Estimated by a model fitted to DFT

Formula & Space group & System & Method & Remark & Result \\
\hline
InGaZnO4 & P2/m & single Sc atom replacing Zn immediately neighbouring substitutional P on the Ga site, an ordered alloy & surrogate HSE06 & - & binding energy evaluated at the valence band's top -0.47 eV \\
4H-SiC & - & Sn replacing a C atom beside S replacing a C atom & ML-predicted HSE06 & - & complex binding energy for total charge +2 -0.03 eV \\
rutile GeO2 & P42/mnm & As at a Ge site paired with interstitial K & surrogate HSE06 & shallow levels aren't counted & transition level above valence band (+2/0) 3.05 eV \\
monoclinic HfO2 & - & nearest-neighbour pair of interstitial N and Al at a site normally held by Hf & ML-HSE06 & - & energy released by the reaction Al_Hf(+1) + N_i(+3) → Al_Hf–N_i(+4) 2.31 eV \\
wurtzite GaN & - & complex of C at a N site and a K atom at an interstitial site & ML-estimated HSE06 & shallow levels aren't counted & +1/0 thermodynamic level (from VBM) 0.38 eV \\
β-Ga2O3 & - & Fe occupying one Ga site directly beside one C atom in an interstitial position & ML-predicted HSE06 & - & energy gain upon Fe_Ga(0) + C_i(+1) → Fe_Ga–C_i(+1) 0.25 eV \\
α-Al2O3 & - & Li-on-Al substitution and Ge at a site normally held by Al on neighbouring sites & ML-HSE06 & shallow levels aren't counted & transition level above valence band (-1/-3) 6.52 eV \\
orthorhombic Si2N2O & - & nearest-neighbor pair of a Si vacancy and Cl at an O site & ML-estimated HSE06 & shallow levels aren't counted & depth of the -2/-3 level below the CBM 2.31 eV \\
MgO & - & interstitial Co atoms with charge +3, rock-salt & ML-predicted r2SCAN & - & kinetic barrier to long-range diffusion 0.93 eV \\
Hf0.5Zr0.5O2 in hafnia's polar orthorhombic form, with Hf and Zr in alternate (001) planes & - & P substituting for Zr in the first coordination shell of F at a site normally held by O & ML-estimated HSE06 & - & binding energy of the complex formed via F_O(+1) + P_Zr(-3) → F_O–P_Zr(-2) 0.97 eV \\
rutile TiO2 & - & Mn interstitial beside a F atom occupying an O site & ML-predicted HSE06 & shallow levels aren't counted & +4/+3 thermodynamic level below the CBM 1.84 eV \\
monoclinic ZrO2 & - & nearest-neighbor pair of interstitial iron and arsenic replacing an oxygen atom & surrogate HSE06 & shallow levels aren't counted & +3/+2 thermodynamic level (from VBM) 2.01 eV \\
BN & P63/mmc & Pt_int^+2, hexagonal & ML-r2SCAN & - & energy barrier for diffusion (excluding formation) 0.5 eV \\
α-quartz SiO2 & - & O vacancy next to an extra F atom between lattice sites & ML-estimated HSE06 & shallow levels aren't counted & charge transition level (+1/-1) below the conduction band minimum 3.17 eV \\
zinc-blende GaSb & - & complex of B at a Ga site and a F_i interstitial & ML-estimated HSE06 & - & E_B (neutral) 0.08 eV \\
diamond cubic Si & - & nearest-neighbor pair of an extra, interstitial fluorine atom and an extra, interstitial copper atom & estimated HSE06 & - & complex binding energy for total charge 0 0.86 eV \\
bulk 2H-MoS2 & - & P replacing a S atom paired with a Na_i interstitial & estimated HSE06 & - & binding energy for E_F pinned at the valence band's top 0.55 eV \\
diamond & - & Sb at a site normally held by C with Cu at an interstitial site as its nearest neighbour & estimated HSE06 & shallow levels aren't counted & transition level above valence band (+2/+1) 2.16 eV \\
bixbyite In2O3 & - & complex of C substituting for O and the Na-on-In substitution at nearest-neighbour separation & surrogate HSE06 & - & binding energy for E_F pinned at the conduction band's bottom 3.09 eV \\
InP & F-43m & interstitial Ru diffusion, zinc-blende, charge +2 & surrogate HSE06 & - & migration enthalpy 1.39 eV \\
La2O3 & P-3m1 & Ga(i) carrying total charge -1, hexagonal & ML-estimated HSE06 & - & migration energy 0.81 eV \\
bixbyite Y2O3 & - & Si substituting for Y directly beside the B_Y substitutional defect & ML-predicted HSE06 & - & pair binding energy at total charge +3 0.86 eV \\
tetragonal SrTiO3 & - & Si on Ti's site next to interstitial F & ML-predicted HSE06 & - & binding energy of the complex formed via Si_Ti(0) + F_i(0) → Si_Ti–F_i(0) 0.11 eV \\
β-Si3N4 & - & Ge in place of one Si atom paired with a Cr atom at an interstitial site & ML-HSE06 & - & stabilization energy of the pair in Ge_Si(0) + Cr_i(-1) → Ge_Si–Cr_i(-1) 1.61 eV \\